Estimated by a model fitted to DFT

Within ML-predicted r2SCAN+rVV10, hexagonal Tm(0001) on top of α-Ti3AlC2(0001) is found to have a work of separation of 3.26 J/m².